Estimates for ideal, clean interfaces

{"formula": "P4/mmm CuAu(110) on P42/mnm TiO2(110)", "xc": "estimated r2SCAN+rVV10", "remark": "this method failed a lab check: work of separation", "work of separation [J/m²]": 0.88}